Values estimated by a neural network for possibly hypothetical materials:

ML-r2SCAN gives warwickite MgScO(BO₃) (at T = 300 K) a monoisotopic lattice thermal conductivity of 6.2 W/m-K.
ML-r²SCAN+rVV10 gives a-Zn₁₆.₆Zr₇.₅In₆.₈W₆.₈O₆₂.₃ (remark: a learned potential made the glass) a mass per unit volume of 6.19 g/cm^3.
ML-r2SCAN predicts that a-HfSiO₄ covered by AlNb, interfacial oxygen 2 nm⁻² (remark: a learned potential made the glass) has a work of adhesion Wad for rigid separation of 1.54 J/m².
ML-r2SCAN gives LaPtAu₄ in R3m a predicted band gap of 0.00 eV.
ML-r2SCAN predicts that Zr₂Co₃Sn₅Pt₁₀ in Amm2 has a ΔHf of -0.54 eV/atom.
ML-r2SCAN predicts that a-Si₂₃.₇Ti₁₂.₂O₄₈.₇N₁₅.₄ (remark: a learned potential made the glass) has a form. energy of -2.43 eV/atom.
ML-r²SCAN+rVV10 with HSE06 band edges gives Fm-3m LaMg3(111) on R-3 Y6WO12(10-11) (remark: this method failed a lab check) an n-type Schottky barrier of 0.21 eV.
an ML model of a learned potential gives a-Si₁₄.₅La₁₁.₉Al₁₀.₈O₆₂.₉ a density (d) of 3.91 g/cm^3.
ML-r2SCAN gives a-HfO₂ covered by Pt₃Bi, interfacial oxygen 2 nm⁻² (remark: a learned potential made the glass) a work of adhesion Wad for rigid separation of 1.53 J/m².
ML-r2SCAN gives a dilute Mn dopant in W in Pm3̄n an impurity solution energy relative to its pure element of 0.48 eV.
ML-r2SCAN gives the (0001) surface of PtCu₂Ta₈Zn in R3m a surface formation energy of 2.28 J/m².
ML-r2SCAN predicts that the (010) surface of LaZrNi in Cc has a workfunction of 2.94 eV.
ML-HSE06 gives Sr2ThO4 in Pbca a modulus of elasticity in shear of 44.9 GPa.
ML-r2SCAN predicts that Nb₂Ni in I4/mmm has an electrical resistivity at 300 K of 25.5 μΩ·cm.
ML-r2SCAN predicts that BaRh2Ga5 in Immm has a plasma energy of 4.41 eV.
ML-r2SCAN gives a neutral Fe vacancy in Mn2FeGe in Fm-3m (Fe-rich) an E_f of 0.32 eV.
an ML model of a dielectric-dependent hybrid + SOC predicts that the interface of KTaO₃ with Pb₀.₅Ba₀.₅TiO₃ on KTaO₃(001) (remark: this method failed a lab check) has a barrier height for holes going from KTaO₃ to Ba₀.₅Pb₀.₅TiO₃ of -0.95 eV.
ML-r2SCAN predicts that the neutral Zn vacancy in Zr₅Zn₂ in R3 (under zinc-rich conditions) has an E_f of 2.13 eV.
ML-r²SCAN with HSE06 band edges predicts that Ge substituting for As in CaAs₂O₆ in P3̄1m (remark: further charges may be stable) has a (-/0) thermodynamic transition level above the valence band edge of 1.79 eV.
ML-r²SCAN+D4 predicts that BaSi7P10 in P1 has a predicted band gap of 0.95 eV.
ML-r2SCAN predicts that TaNbPdInAs₂ in Pmm2 has a modulus of elasticity in shear of 51 GPa.
ML-r2SCAN gives the (100) surface of RuRh in Pmma a workfunction of 5.02 eV.
ML-r²SCAN+rVV10 predicts that NaLiSbAsO₆ in R3 has an average electron effective mass of 0.49 mₑ.
ML-HSE06 + SOC gives the interface of In₀.₂₅Al₀.₆₈₇₅Ga₀.₀₆₂₅As₀.₇₅P₀.₂₅ with Al₀.₇₅Ga₀.₂₅As₀.₈₇₅Sb₀.₁₂₅ on GaAs(110) (remark: this method failed a lab check) a barrier height for holes going from In₀.₂₅Al₀.₆₈₇₅Ga₀.₀₆₂₅As₀.₇₅P₀.₂₅ to Al₀.₇₅Ga₀.₂₅As₀.₈₇₅Sb₀.₁₂₅ of -0.26 eV.
ML-r²SCAN+U gives the (001) surface of Ba₃Sr₃In₂Ni₂O₁₂ in P1̄ (from the bulk band edges) a valence band maximum below the vacuum level of 3.89 eV.
ML-r2SCAN gives the (0001) surface of BaZnAsO in P3̄m1 a workfunction of 2.45 eV.
ML-r2SCAN gives the neutral Sc vacancy in Gd₄Sc₃B₆ClO₁₉ in R3̄ (under scandium-rich conditions) an E_f of 14.75 eV.
ML-r²SCAN+rVV10 gives La₂GeI₂(0001)/TiN(100) (remark: this method failed a lab check) a separation work of 0.54 J/m².
ML-r2SCAN gives the (001) surface of BaCrS2 in P4/nmm a workfunction of 2.98 eV.
ML-r2SCAN predicts that the (100) surface of NaSbO₃ in Pbcm (from the bulk band edges) has a valence band maximum below the vacuum level of 7.22 eV.
ML-r2SCAN predicts that a dilute Sc dopant in La in Fm3̄m has an impurity solution energy relative to its pure element of 0.41 eV.
ML-r²SCAN+rVV10 gives Cs₂MgZnAs₂ in Ibam an average LTC at 300 K excluding isotope scattering, from r2SCAN Boltzmann transport calculations of 1.85 W/m-K.